| Crystal | Symmetry | Case | Theory | Remark | Result |
|---|---|---|---|---|---|
| FeV4O11 | R3m | - | ML-r2SCAN+U | - | heat of formation -2.2 eV per atom |
| lutetium sulfide (Lu4S7) | No. 111 | - | ML-r2SCAN+rVV10 | - | shear modulus G 54 GPa |
| CaYPd2 | P4/mmm | - | ML-r²SCAN | - | bulk modulus B 74 GPa |
| CdAg2GeTe2Se2 | No. 5 | Al(Ge), Δμ at the growth limit of lowest defect ΔH_f | ML-r2SCAN+rVV10 with HSE06 band edges | further charges may be stable | formation energy ΔE_f with the Fermi level at the center of the bandgap 0.5 eV |
| yttrium oxyiodide (YOI) | No. 59 | - | ML-r2SCAN+rVV10 | - | electron band mass 1.0 m0 |
| cesium samarium titanium oxide (Cs2Sm2Ti3O10) | No. 139 | (001) surface | an ML model of the study of adsorption in HSE06+D4 (starting from r2SCAN's structures) | - | adsorption energy E_ads of CO calculated using HSE06 with the D4 dispersion correction -0.3 eV |
| InFe2Sb3PtO12 | No. 15 | - | ML-r2SCAN+U | - | α_V/3 at 300 K 6 ppm/°C |
| C18H20Au2N8 | No. 2 | - | ML-r2SCAN+rVV10 | - | effective mass (holes) 4 m0 |
| Nb6NiAl intermetallic | No. 200 | (111) surface | ML-r²SCAN | - | work function 3.8 eV |
| strontium yttrium neptunium oxide (Sr2YNpO6) | No. 14 | (001) surface, from the bulk band edges | ML-r²SCAN | - | ionization potential (IP) 3.2 eV |
| strontium gallium phosphide (Sr3Ga2P4) | No. 15 | V(P) | ML-r2SCAN with HSE06 band edges | further charges may be stable | (-/0) acceptor level above the valence band 1.0 eV |
| Ga3Al3BaSiN8 | No. 9 | (101) surface | ML-r²SCAN | - | E_surf 1.7 J/m^2 |
| AgNi14Hf intermetallic | No. 123 | - | ML-r²SCAN | - | plasma energy ħω_p 3.8 eV |
| Ca8Mg3Tl8In9 intermetallic | No. 1 | - | ML-r²SCAN | - | bulk modulus B 40 GPa |
| monoclinic MgMoO4(110)/cubic PaAs(100) junction | - | - | ML-r2SCAN+rVV10 | this method failed a lab check | work of separation 1.0 J/m^2 |
| lutetium silver oxide (LuAg3O6) | No. 152 | - | ML-HSE | - | high-frequency dielectric constant ε_∞ 7.5 |